These calculated values have been blurred a little, so none is exact.

Within approximate hybrid DFT (HSE06), the transition level above valence band (-1/-2) for an oxygen–tantalum defect pair (O_i–Ta_Hf) in HfZrO4 (Pc, No. 7, ordered alloy) comes to about 5.09 eV.
This section concerns a vacancy of S next to a vacancy of S in 2H-WS2 (P63/mmc), whose transition level above valence band (0/-1) in approximate hybrid DFT (HSE06) is 0.35 eV.
What does approximate DFT (r2SCAN) give for the transition level above valence band (-1/-3) of a copper–carbon defect pair (Cu_i–C_O) in low quartz (SiO2) (remark: the host may rearrange around C_O–Cu_i(-3); C_O–Cu_i(-3) may not be converged)? 6.23 eV.
If approximate DFT (r2SCAN) is used for a nitrogen–fluorine defect pair (NO–FO) in hexagonal La2O3 (P-3m1, No. 164), the resulting transition level above valence band (0/-2) is 3.88 eV.
The transition level above valence band (-1/-2) obtained with approximate PBE0 for a vacancy–magnesium defect pair (VN–MgAl) in wurtzite AlN (P6_3mc, No. 186) is about 6.0 eV.
